Surrogate-model predictions for possibly hypothetical materials:

## tungsten nickel carbide W4Ni2C (P1)
ML-r2SCAN meta-GGA results
vib. free energy (50 K): 43.9 meV atom⁻¹

## thulium ruthenium oxide Tm2RuO5 (P2_1/c)
ML-r2SCAN meta-GGA results
vib. free energy (50 K): 62.4 meV atom⁻¹

## Cu1 Fe2 Ge4 O12 (P-1)
ML-r2SCAN meta-GGA results
vib. free energy (50 K): 74.6 meV atom⁻¹

## I1 K5 Se2 (I4/mcm)
ML-r2SCAN+rVV10 results
vib. free energy (50 K): 16.3 meV atom⁻¹

## O6 Pt1 Te1 Zn1 (P1)
ML-r2SCAN meta-GGA results
vib. free energy (50 K): 72.9 meV atom⁻¹

## sodium manganese hydride NaMnH3 (P-1)
ML-r2SCAN meta-GGA results
vib. free energy (50 K): 119.4 meV atom⁻¹

## gold calcium protactinium selenide Au3Ca2PaSe6 (C2/m)
ML-r2SCAN meta-GGA results
vib. free energy (50 K): 21.3 meV atom⁻¹

## Ba1 Co2 F12 Mg2 Pd1 (P1)
ML-r2SCAN+U results
vib. free energy (50 K): 49.4 meV atom⁻¹